Predictions of a model fitted to DFT for known or invented materials

crystal	symmetry	functional	estimated band gap E_g [eV]
Ca2NiGa intermetallic	R3m	ML-HSE06	0.00